Surrogate-model predictions

Q: What does surrogate HSE06 give for a pair made of a vanadium interstitial defect and an oxygen self-interstitial in alpha-aluminium oxide (remark: shallow levels aren't counted)?
A: The ε(0/+) − Ev is 3.68 eV.

Task: estimate the surrogate HSE06 result for a pair made of a substitutional zinc impurity at the lanthanum site and a substitutional boron impurity at the lanthanum site (Zn_La–B_La) in A-lanthanum(III) oxide (remark: shallow levels aren't counted).
Answer: ε(0/+) − Ev 0.98 eV

Q: What does estimated HSE06 give for a pair made of a chlorine interstitial defect and a boron vacancy (Cl_i–V_B) in cubic boron nitride (remark: shallow levels aren't counted)?
A: The ε(0/+) − Ev is 0.88 eV.

Q: What does estimated HSE06 give for Pt on C's site next to interstitial Ni in 3C-SiC (space group F-43m) (remark: shallow levels aren't counted)?
A: The ε(+/2+) − Ev is 0.69 eV.

Task: estimate the estimated HSE06 result for a pair made of a nitrogen interstitial defect and a substitutional tin impurity at the silicon site (N_i–Sn_Si) in zinc-blende SiGe (an ordered alloy) (remark: shallow levels aren't counted).
Answer: ε(-/0) − Ev 0.59 eV

Q: What does estimated HSE06 give for a pair made of arsenic at a substitutional site and silver at a substitutional site (As_Si–Ag_Si) in diamond cubic elemental silicon (remark: shallow levels aren't counted)?
A: The ε(-/0) − Ev is 0.83 eV.

Task: estimate the ML-HSE06 result for a pair made of a copper interstitial defect and a substitutional fluorine impurity at the nitrogen site (Cu_i–F_N) in wurtzite gallium mononitride (remark: shallow levels aren't counted).
Answer: ε(+/3+) − Ev 1.63 eV

Task: estimate the estimated HSE06 result for a pair made of an iron interstitial defect and a substitutional tungsten impurity at the indium site (Fe_i–W_In) in InGaZnO4 (indium gallium zinc oxide) (space group P2/m) (an ordered alloy) (remark: shallow levels aren't counted).
Answer: ε(2+/3+) − Ev 2.23 eV

Task: estimate the ML-estimated HSE06 result for a pair made of a substitutional cadmium impurity at the aluminum site and a substitutional arsenic impurity at the nitrogen site (Cd_Al–As_N) in w-aluminium nitride (remark: shallow levels aren't counted).
Answer: ε(2+/3+) − Ev 0.59 eV

Q: What does estimated HSE06 give for As on C's site next to interstitial Be in C (space group Fd-3m) (remark: shallow levels aren't counted)?
A: The ε(+/2+) − Ev is 2.03 eV.

Task: estimate the ML-HSE06 result for K on Hf's site next to Sn on Hf's site in monoclinic HfO2 (space group P21/c) (remark: shallow levels aren't counted).
Answer: ε(3-/-) − Ev 1.94 eV

Task: estimate the estimated HSE06 result for a pair made of a substitutional scandium impurity at the zirconium site and a substitutional silver impurity at the zirconium site (Sc_Zr–Ag_Zr) in monoclinic zirconium oxide (remark: shallow levels aren't counted).
Answer: ε(3-/2-) − Ev 2.02 eV

Q: What does surrogate HSE06 give for Ni on Sc's site next to interstitial N in cubic Sc2O3 (space group Ia-3) (remark: shallow levels aren't counted)?
A: The ε(3+/4+) − Ev is 0.2 eV.

Task: estimate the ML-predicted HSE06 result for a pair made of a lithium interstitial defect and a substitutional scandium impurity at the yttrium site (Li_i–Sc_Y) in C-type yttrium(III) oxide (remark: shallow levels aren't counted).
Answer: ε(0/+) − Ev 5.13 eV

Task: estimate the ML-predicted HSE06 result for a pair made of an oxygen self-interstitial and a fluorine interstitial defect (O_i–F_i) in α-quartz silicon(IV) oxide (remark: shallow levels aren't counted).
Answer: ε(3-/-) − Ev 5.3 eV

Task: estimate the ML-predicted HSE06 result for a pair made of a cobalt interstitial defect and a substitutional calcium impurity at the germanium site (Co_i–Ca_Ge) in rutile germanium oxide (space group P42/mnm) (remark: shallow levels aren't counted).
Answer: ε(2+/3+) − Ev 0.08 eV

Task: estimate the ML-predicted HSE06 result for a pair made of a beryllium vacancy and a substitutional tantalum impurity at the beryllium site (V_Be–Ta_Be) in α-beryllium monoxide (remark: shallow levels aren't counted).
Answer: ε(2-/-) − Ev 8.4 eV

Task: estimate the ML-HSE06 result for a pair made of a manganese interstitial defect and a substitutional molybdenum impurity at the indium site (Mn_i–Mo_In) in bixbyite indium sesquioxide (remark: shallow levels aren't counted).
Answer: ε(4+/5+) − Ev 0.8 eV

Task: estimate the surrogate HSE06 result for a pair made of a carbon interstitial defect and a substitutional copper impurity at the calcium site (C_i–Cu_Ca) in fluorite calcium difluoride (remark: shallow levels aren't counted).
Answer: ε(4-/3-) − Ev 9.45 eV

Q: What does ML-estimated HSE06 give for a pair made of an arsenic vacancy and a substitutional gallium impurity at the arsenic site (V_As–Ga_As) in B3 aluminium arsenide (remark: shallow levels aren't counted)?
A: The ε(-/0) − Ev is 1.14 eV.

Q: What does ML-estimated HSE06 give for a pair made of a chromium interstitial defect and a tellurium vacancy (Cr_i–V_Te) in ZnTe (zinc telluride) (space group F-43m) (remark: shallow levels aren't counted)?
A: The ε(+/2+) − Ev is 0.92 eV.

Q: What does ML-HSE06 give for Mn on Zr's site next to Ti on Hf's site in HfZrO4 (space group Pc) (an ordered alloy) (remark: shallow levels aren't counted)?
A: The ε(+/2+) − Ev is 0.63 eV.

Q: What does ML-estimated HSE06 give for La on In's site next to interstitial N in zinc-blende InP (space group F-43m) (remark: shallow levels aren't counted)?
A: The ε(-/0) − Ev is 0.91 eV.

Task: estimate the surrogate HSE06 result for a pair made of a potassium interstitial defect and a substitutional lithium impurity at the magnesium site (K_i–Li_Mg) in B1 magnesium monoxide (remark: shallow levels aren't counted).
Answer: ε(0/+) − Ev 0.16 eV